Cu(111) on Bi2O3(−101) (bismite structure) by ML-r2SCAN+rVV10 with HSE06 band edges -> barrier height ΦBn 1.50 eV
Cr(110)/Si-terminated La2SiO5(010) interface by ML-r2SCAN+rVV10 with HSE06 band edges -> barrier height ΦBn 1.84 eV
AgMg(110)/WO3(−101) interface by ML-r2SCAN+rVV10 with HSE06 band edges -> barrier height ΦBn -0.04 eV
Li(110) on MgO(001) (rock salt structure) by ML-r2SCAN+rVV10 with HSE06 band edges -> barrier height ΦBn 1.99 eV
Pb(001) on Hf-ended SrHfO3(010) (orthorhombic perovskite structure) by ML-r2SCAN+rVV10 with HSE06 band edges -> barrier height ΦBn 2.48 eV
In(101)/BaSO4(001) interface by ML-r2SCAN+rVV10 with HSE06 band edges -> barrier height ΦBn 3.70 eV
TiN(001)/BaO-terminated BaZrO3(001) interface by ML-r2SCAN+rVV10 with HSE06 band edges -> barrier height ΦBn 0.61 eV
Mg(0001)/SrO(001) interface by ML-r2SCAN+rVV10 with HSE06 band edges -> barrier height ΦBn 1.41 eV
Hf(0001)/SrF2(111) interface by ML-r2SCAN+rVV10 with HSE06 band edges -> barrier height ΦBn 2.18 eV
Zn(0001)/NaTaO3(001) interface by ML-r2SCAN+rVV10 with HSE06 band edges -> barrier height ΦBn 0.13 eV
Sb(0001)/LiF(110) interface by ML-r2SCAN+rVV10 with HSE06 band edges -> barrier height ΦBn 6.35 eV
Ni(001) on Ta2O5(111) (B-type pentoxide structure) by ML-r2SCAN+rVV10 with HSE06 band edges -> barrier height ΦBn 1.11 eV
Ni(001)/Nb2O5(110) interface by ML-r2SCAN+rVV10 with HSE06 band edges -> barrier height ΦBn 0.97 eV
Bi(0001)/MgO(001) interface by ML-r2SCAN+rVV10 with HSE06 band edges -> barrier height ΦBn 4.19 eV
Sc(0001)/Ca-terminated CaTiO3(010) interface by ML-r2SCAN+rVV10 with HSE06 band edges -> barrier height ΦBn 0.16 eV
Au(001) on LaInO3(010) (orthorhombic perovskite structure) by ML-r2SCAN+rVV10 with HSE06 band edges -> barrier height ΦBn 2.59 eV
Pt(111)/Ca-terminated CaTiO3(010) interface by ML-r2SCAN+rVV10 with HSE06 band edges -> barrier height ΦBn 1.74 eV
Ru(0001)/Sr2TiO4(001) interface by ML-r2SCAN+rVV10 with HSE06 band edges -> barrier height ΦBn 0.83 eV
Pt3Sn(111)/Bi2O3(010) interface by ML-r2SCAN+rVV10 with HSE06 band edges -> barrier height ΦBn 1.60 eV
Ir(111)/AlF3(01−12) interface by ML-r2SCAN+rVV10 with HSE06 band edges -> barrier height ΦBn 2.41 eV
Cd(0001)/corundum-type Al2O3(11−20) interface by ML-r2SCAN+rVV10 with HSE06 band edges -> barrier height ΦBn 2.55 eV
La(111)/LaOCl(001) interface by ML-r2SCAN+rVV10 with HSE06 band edges -> barrier height ΦBn 0.79 eV
Pt(001) on CaTiO3(001) (orthorhombic perovskite structure) by ML-r2SCAN+rVV10 with HSE06 band edges -> barrier height ΦBn 0.82 eV
Fe(110)/B2O3(01−11) interface by ML-r2SCAN+rVV10 with HSE06 band edges -> barrier height ΦBn 3.29 eV
Cu(111)/bixbyite-type In2O3(110) interface by ML-r2SCAN+rVV10 with HSE06 band edges -> barrier height ΦBn 0.00 eV
NiAl(110) on BaO-ended BaZrO3(001) (cubic perovskite structure) by ML-r2SCAN+rVV10 with HSE06 band edges -> barrier height ΦBn 1.23 eV
Pd(001) on MgSiN2(100) (β-NaFeO2 structure) by ML-r2SCAN+rVV10 with HSE06 band edges -> barrier height ΦBn 3.65 eV
Ag(001)/NaCl(001) interface by ML-r2SCAN+rVV10 with HSE06 band edges -> barrier height ΦBn 2.63 eV
Sc(0001)/CaTiO3(100) interface by ML-r2SCAN+rVV10 with HSE06 band edges -> barrier height ΦBn -0.04 eV
Nb(110) on Zr-ended SrZrO3(010) (orthorhombic perovskite structure) by ML-r2SCAN+rVV10 with HSE06 band edges -> barrier height ΦBn 1.31 eV
Sn(100)/BaSO4(001) interface by ML-r2SCAN+rVV10 with HSE06 band edges -> barrier height ΦBn 4.18 eV
Rh(001)/PbF2(111) interface by ML-r2SCAN+rVV10 with HSE06 band edges -> barrier height ΦBn 2.75 eV